Estimates from a network trained on simulations for possibly hypothetical materials (not simulated directly).

the Mg-Ti-In-Pd compound Mg3Ti4In6Pd4 [Pmc2_1] was studied in ML-DFT (r2SCAN), where its ΔE_f equals -0.43 eV atom⁻¹.

Within ML-r2SCAN+rVV10, the (211) surface of CaIn2SnBi2 [Pmc21] is found to have a work function of 3.93 eV.